A fitted model's guesses for real and hypothetical materials (not simulated directly)

Crystal; Space group; Case; Method; Result
O8S3Zn2; C2/c; (1 1 0) facet; ML-RPBE; DFT (RPBE) adsorption energy for N* 2.31 eV
C6Sn2Ta9; P-31m; (10-11) facet; ML-BEEF-vdW, on RPBE's structures; E_ads(H) from BEEF-vdW -0.63 eV
Al2Co3Fe2Ni; Pn-3m; (1 1 0) facet; ML-RPBE; CO adsorption energy (RPBE) -1.62 eV
Y2C3; C2/m; (40-3) surface; an ML model of the study of adsorption in HSE06 (starting from r²SCAN's structures); adsorption energy E_ads of O at the HSE06 level -1.40 eV